Estimates, from a fitted model

# ML-estimated E_g [electron-volts]; ML-estimated thermal conductivity [W/(m K)]; ML-estimated polycrystalline bulk modulus [GPa]
Li0.95GaAg0.05Se2 3.07 3.4 43
BaZr0.4Fe0.6O3 (Pm-3m) 1.33 3.5 140
NaScCr2O8 (C2/m) 2.40 3.2 56
Sn0.7Ca0.3S 1.27 1.0 45
Zr3Zn5Se11 1.15 1.2 44
Na2AgPO4 3.68 1.4 60
Ga0.7In0.3Sb 0.49 7.5 54
Sr1.14Eu0.86GeSe4 2.05 1.0 37
Sr3Nb2P2S5 0.97 1.4 65
Ga0.42Sb1.58Se0.006 0.39 2.5 44
K2SiCl6 5.40 0.9 14
SrMg3Bi6Se13 0.62 0.72 44
AgCuHgSiSe4 1.24 0.58 59
Cu1.78S0.8Te0.2 1.72 1.3 80
CeMgCuSe3 1.65 1.2 56
CuGe0.9Si0.1SNI0.04 2.48 2.9 90